These calculated values have been blurred a little, so none is exact

β-Ga2O3, F on O's site next to Ti on Ga's site
functional: approximate HSE06
binding energy with pair and constituents neutral: -0.2 eV